Cd2ZnSe2S (space group Cmc21), Li on Cd's site / ML-HSE (remark: further charges may be stable) / (0/-1) thermodynamic transition level above the valence band edge: 0.12 eV
Eu on diamond(110) / ML-r²SCAN / interface energy E$_{int}$: 3.36 J/m^2
Zr$_{6}$GeTa$_{2}$O$_{18}$ (space group #4) / ML-r²SCAN (remark: without LO-TO splitting) / ω$_{max}$(Γ): 839 cm⁻¹
Pd(001) on ZnWO4(010) (wolframite structure) / ML-r²SCAN+rVV10 with HSE06 band edges / electron injection barrier: 1.04 eV
tungsten-tellurium-selenium glass (27 at.% W, 61 at.% Te and 12 at.% Se) / ML-r²SCAN with HSE06's shift (remark: a learned potential made the glass; this method failed a lab check) / estimated E$_{g}$ (Tauc): 1.20 eV
Al/Sc-doped SiO$_{2}$ glass (14 cation % Al and 5 cation % Sc) / ML-r²SCAN (remark: a learned potential made the glass) / per-atom formation energy: -2.96 eV atom⁻¹
La$_{6}$N$_{3}$S$_{4}$Cl (space group #62) / ML-r²SCAN (remark: without LO-TO splitting) / ω$_{max}$(Γ): 574 cm⁻¹
rhombohedral LaRbS2 (space group R-3c) / ML-r²SCAN (remark: without LO-TO splitting) / ω$_{max}$(Γ): 253 cm⁻¹
PbIn$_{2}$Se$_{4}$ (110) surface (space group #66) / ML-r²SCAN+rVV10 / ionization potential (IP): 5.77 eV
Y(0001)/LaAlO$_{3}$(10$\bar{1}$4) stack / ML-r²SCAN+rVV10 (remark: this method failed a lab check) / separation work: 1.92 J/m^2
Tb$_{2}$CuGe$_{6}$ (001) surface (space group #38) / ML-r²SCAN / r²SCAN adsorption energy of H: -0.38 eV
Cu4MoO5 (space group C2/m), neutral Mo vacancy, Mo-rich / ML-r²SCAN / E$_{form}$: 5.39 eV
ZnGeP$_{2}$(110) on top of KBr(100), fit 2 / ML-r²SCAN+rVV10 with HSE06 band edges / VBO (film relative to the substrate): 1.70 eV
monolayer MoSe2 on TiSe2 / ML-r²SCAN+rVV10 / unrelaxed work of separation W$_{sep}$: 0.28 J/m^2
K$_{2}$Hg(SO$_{4}$)Pt$_{3}$ (space group #60) / ML-r²SCAN+U / formation energy per atom: -1.01 eV atom⁻¹
Ta$_{18.7}$Ge$_{12.7}$Mg$_{3.9}$O$_{42.1}$N$_{22.7}$ glass / ML-r²SCAN (remark: a learned potential made the glass) / estimated band gap including tail states: 2.57 eV